# ML estimates for known or invented materials (not calculations)

hexagonal Zr3Te4 (P63/m) | ML-hybrid DFT (HSE06) | predicted bandgap 0.00 eV
rhombohedral AlRhO3 (R3c) | ML-hybrid DFT (HSE06) | predicted bandgap 3.47 eV
monoclinic Li3MoBr2Cl6 (C2/m) | ML-hybrid DFT (HSE06) | predicted bandgap 1.01 eV
monoclinic CaNi2O4 (C2/c) | ML-hybrid DFT (HSE06) | predicted bandgap 2.29 eV
monoclinic Sr3CaIn2Sn2 (Pm) | ML-hybrid DFT (HSE06) | predicted bandgap 0.00 eV
monoclinic Ba4GdPd3O12 (C2/m) | ML-hybrid DFT (HSE06) | predicted bandgap 0.00 eV
trigonal MgSe (P-3m1) | ML-HSE06 with spin-orbit coupling | predicted bandgap 3.12 eV
CsFeV2O7 (P21/c) | ML-hybrid DFT (HSE06) | predicted bandgap 3.65 eV
triclinic Ba2V2In5SnAs3S7 (P-1) | ML-GW (G₀W₀@HSE06) | predicted bandgap 1.23 eV
monoclinic CaNiSnN2 (Cm) | ML-hybrid DFT (HSE06) | predicted bandgap 0.65 eV
RbNaPuCl6 (P-31c) | ML-hybrid DFT (HSE06) | predicted bandgap 2.84 eV
monoclinic K2ZnZrSeS3 (Cm) | ML-DD-r²SCANH with spin-orbit coupling | predicted bandgap 2.09 eV